Surrogate-model predictions

Compound & Functional & Remark & Ideal work of separation [J m-2] \\
\hline
film of trinickel phosphide (110) on chromium aluminum carbide (101̄0) & estimated r²SCAN+rVV10 & - & 2.13 \\
film of silicon ditelluride (0001) on barium triselenide (100) & estimated r²SCAN+rVV10 & this method failed a lab check: work of separation & 0.24 \\
film of hafnium diboride (0001) on NdZn (111) & estimated r²SCAN+rVV10 & - & 4.54 \\
film of CaZn₂P₂ (0001) on strontium molybdate (112) & estimated r²SCAN+rVV10 & - & 0.61 \\